Estimates from a network trained on simulations for real and hypothetical materials.

V2AsPd6S7 (I-42m) by ML-r²SCAN => vibrational free energy (100 K) 34.6 meV/atom
Cu2GeSeS2 (Cmc21) by ML-r²SCAN => vibrational free energy (100 K) 30.2 meV/atom
Dy2PdGeO6 (P21/m) by ML-r²SCAN => vibrational free energy (100 K) 62.4 meV/atom
V2C (P-3m1) by ML-r²SCAN => vibrational free energy (100 K) 74.8 meV/atom
BaCaSi (Pnma) by ML-r²SCAN => vibrational free energy (100 K) 18.9 meV/atom
Na4Al3Ge3O12Br sodalite by ML-r²SCAN => vibrational free energy (100 K) 70.6 meV/atom
NdGaGe2O7 (P-3c1) by ML-r²SCAN => vibrational free energy (100 K) 70.8 meV/atom
NaMg26Nb3O33 (P21/c) by ML-r²SCAN => vibrational free energy (100 K) 70.9 meV/atom
colquiriite lithium calcium aluminium fluoride by ML-r²SCAN => vibrational free energy (100 K) 59.6 meV/atom
AsGaS3 (P21/c) by ML-r²SCAN+rVV10 => vibrational free energy (100 K) 35.3 meV/atom
CsBeH3 (C2/m) by ML-r²SCAN => vibrational free energy (100 K) 130.8 meV/atom
Ca2Np2O7 (P21/m) by ML-r²SCAN => vibrational free energy (100 K) 54.5 meV/atom
NiAlInO4 (P2/m) by ML-r²SCAN+U => vibrational free energy (100 K) 71.5 meV/atom
CoIn2S4 (Fd-3m) by ML-r²SCAN => vibrational free energy (100 K) 33.4 meV/atom
CuGeCr4Se8 (C2) by ML-r²SCAN => vibrational free energy (100 K) 27.4 meV/atom
samarium tribromide (Cmcm) by ML-r²SCAN+rVV10 => vibrational free energy (100 K) 13.4 meV/atom
NaVSe2 (R-3m) by ML-r²SCAN => vibrational free energy (100 K) 23.9 meV/atom
ScMn3Zn2 (Immm) by ML-r²SCAN => vibrational free energy (100 K) 26.7 meV/atom
Ca2Zn3Fe5Pt5O20 (Imma) by ML-r²SCAN => vibrational free energy (100 K) 61.8 meV/atom
Cr2FeGaO6 (P1) by ML-r²SCAN+U => vibrational free energy (100 K) 72.9 meV/atom
Bi2FeSbO7 (Imma) by ML-r²SCAN+U => vibrational free energy (100 K) 54.8 meV/atom
AgGePoF9 (P21/c) by ML-r²SCAN+rVV10 => vibrational free energy (100 K) 46.6 meV/atom
MnVSbS6 (Pbcn) by ML-r²SCAN+U => vibrational free energy (100 K) 39.5 meV/atom
ZnBi2SeS3 (P1) by ML-r²SCAN+rVV10 => vibrational free energy (100 K) 21.1 meV/atom
MoSbSF9 (P21/c) by ML-r²SCAN+rVV10 => vibrational free energy (100 K) 52.0 meV/atom
AgAuSeS3 (P21/m) by ML-r²SCAN => vibrational free energy (100 K) 28.2 meV/atom
EuSb2Cs4Br (P4/mmm) by ML-r²SCAN => vibrational free energy (100 K) -4.0 meV/atom
LaGe7Bi7F38 (Cc) by ML-r²SCAN => vibrational free energy (100 K) 37.1 meV/atom
Ni3TeIr (R32) by ML-r²SCAN => vibrational free energy (100 K) 26.9 meV/atom
alpha-calcium zinc phosphate by ML-r²SCAN => vibrational free energy (100 K) 83.6 meV/atom
Ba2Fe2Ge2N (C2/m) by ML-r²SCAN => vibrational free energy (100 K) 29.4 meV/atom
Cs5CdF7 (Pm-3m) by ML-r²SCAN => vibrational free energy (100 K) 16.2 meV/atom